ML estimates for possibly hypothetical materials (not first-principles results)

Calculations on C4H12AgNSe5 (No. 9) with ML-r2SCAN yield a longitudinal d_max of 12.0 pC/N. Calculations on SrAl2SiS6 (P1) with ML-r2SCAN yield a longitudinal d_max of 17.3 pC/N. Calculations on CdHgS2 (No. 8) with ML-r2SCAN yield a longitudinal d_max of 13.2 pC/N. Calculations on Ag3(SO4)Br (No. 215) with ML-r2SCAN yield a longitudinal d_max of 25.3 pC/N. With ML-r2SCAN, we obtain for Y3Au3Zr4 (No. 220) a longitudinal d_max of 7.1 pC/N. With ML-r2SCAN, we obtain for Ag2In2SeS3 (No. 5) a longitudinal d_max of 9.9 pC/N. Calculations on Cd4Al6MoO16 (No. 217) with ML-r2SCAN yield a longitudinal d_max of 2.5 pC/N. With ML-r2SCAN+rVV10 and r2SCAN, we obtain for Ca4GeO5 (No. 79) a longitudinal d_max of 12.3 pC/N.